monoclinic SrLiBr3 (C2/c) / ML-r2SCAN+rVV10 / hole mass: 2.96 m_e
amorphous 87TeO2-13La2O3 (mol%) / ML-r2SCAN with HSE06's shift (remark: a learned potential made the glass; this method failed a lab check) / estimated Tauc gap: 3.73 eV
trigonal Fe2SrSb2 (P-3m1), pair of Fe_Sr and Sr_Fe antisite defects, charge: 0 / ML-r2SCAN+rVV10 / energy to exchange two nearby atoms: 3.49 eV
triclinic SnAgF6 (P-1), at 300 kelvin / ML-r2SCAN meta-GGA / isotopically pure lattice thermal conductivity: 2.43 W/(m K)
trigonal Bi2Ta4Hf5N4 (P3) / ML-r2SCAN meta-GGA / bulk modulus: 118 GPa
tetragonal Cu2LaNaO4 (I4/mmm), (332) face / ML-r2SCAN+U+rVV10 / ionization energy: 4.75 eV
MgAg on 6H-SiC(0001) / ML-r2SCAN with HSE06 band edges (remark: this method failed a lab check) / electron barrier: 1.19 eV
ScSbO4 (P-421m) / ML-r2SCAN meta-GGA (remark: without LO-TO splitting) / highest zone-center phonon frequency: 777 cm-1
amorphous 43.2HfO2-18.9Al2O3-16.2La2O3-21.6ZnO (mol%) / ML-r2SCAN with HSE06's shift (remark: a learned potential made the glass; this method failed a lab check) / estimated Tauc gap: 5.34 eV
Zn0.25Cd0.5Mg0.25S/Hg0.1875Mg0.8125S, (001) orientation, at the in-plane lattice constant of GaAs / ML-HSE06 + SOC (remark: this method failed a lab check) / hole barrier from the first layer into the second: 0.24 eV
RaCoOsO6 (P312) / ML-HSE06 hybrid DFT / estimated band gap: 1.58 eV
Li10H8CdN2O2S2 (P21/c) / ML-r2SCAN+rVV10 / shear modulus: 20.1 GPa
orthorhombic EuBr2 (Pnma), (010) face, from the bulk band edges / ML-HSE06 hybrid DFT / ionization energy: 5.05 eV
I4/mmm La2BiO2(101) on R-3m RbDyS2(0001) / ML-r2SCAN+rVV10 with HSE06 band edges (remark: this method failed a lab check; 4f levels left out) / electron barrier: 1.84 eV
amorphous Zn65Ga29Sb6 oxide / ML-r2SCAN+rVV10 (remark: a learned potential made the glass) / formation energy: -1.71 eV/atom
R-3m Ba3Nb2O8(0001) on I4/mcm TiSb2(101) / ML-r2SCAN+rVV10 (remark: this method failed a lab check) / work of separation: 0.67 J/m²